Estimated by a model fitted to DFT

{"compound": "I-42m Ag2BaGeS4(100) on R-3m NaLuS2(0001)", "method": "estimated r²SCAN+rVV10", "separation work [J m-2]": 0.33}
{"compound": "P-6m2 WC(11-20) on P4/mbm Hf3Ge2(110)", "method": "estimated r²SCAN+rVV10", "separation work [J m-2]": 4.82}
{"compound": "Hf5Si3(10-11)/DyCl3(010) interface", "method": "estimated r²SCAN+rVV10", "remark": "this method failed a lab check: work of separation", "separation work [J m-2]": 1.29}
{"compound": "CoSi2(111)/Ru(0001) interface", "method": "estimated r²SCAN+rVV10", "separation work [J m-2]": 4.41}